Q: What does ML-r²SCAN+U give for La3TlO (Pm-3m) (remark: without LO-TO splitting)?
A: The highest Γ-point phonon frequency is 287 cm-1.

Task: estimate the ML-r²SCAN+rVV10 result for Ca3Y2Te3Se2 (R3m).
Answer: predicted band gap Eg 0.00 eV

Q: What does ML-r²SCAN+rVV10 give for the (110) surface of BaMgS2 (Pmc21)?
A: The specific surface energy is 0.66 J/m².

Task: estimate the ML model of a dielectric-dependent hybrid + spin-orbit coupling result for the β-(In0.25Ga0.75)2O3–β-Ga2O3 heterointerface, strained to β-Ga2O3 (−201) (remark: this method failed a lab check).
Answer: ΔEc (β-Ga2O3 relative to β-In0.5Ga1.5O3) 0.17 eV

Q: What does ML-DFT-r2SCAN give for the (0001) Ni2PtCu3 surface (R-3m)?
A: The E_vac − EF is 5.02 eV.

Q: What does ML-DFT-r2SCAN give for Si4C4HF (P3m1)?
A: The isotropic average of the lattice thermal conductivity tensor at room temperature without isotopic disorder (phonon Boltzmann equation, r2SCAN meta-GGA) is 107 W m⁻¹ K⁻¹.

Task: estimate the ML-HSE06 + spin-orbit coupling result for the ZnCdTe (18.75% Zn)–MgTe heterointerface, strained to GaSb (110) (remark: this method failed a lab check).
Answer: ΔEc (MgTe relative to Zn0.1875Cd0.8125Te) 0.75 eV

Task: estimate the ML-r²SCAN with hybrid band edges result for amorphous Sr0.6Hf0.4O1.4 on monolayer WS2 (remark: a learned potential made the glass; this method failed a lab check).
Answer: electron injection barrier 3.24 eV

Q: What does ML-GW (G0W0 from r²SCAN) give for Sr9SnHgAs8 (I-42d)?
A: The predicted band gap Eg is 1.51 eV.

Task: estimate the ML-DFT-r2SCAN result for W40B35Al25 amorphous alloy (remark: a learned potential made the glass; the modulus is about 15% above a fully relaxed glass's).
Answer: E 238 GPa

Task: estimate the ML-DFT-r2SCAN result for La5Ag (Cm).
Answer: modulus of elasticity in shear 13.8 GPa

Q: What does ML-DFT-r2SCAN give for Sc6FeMg5 (Immm)?
A: The modulus of elasticity in shear is 28.5 GPa.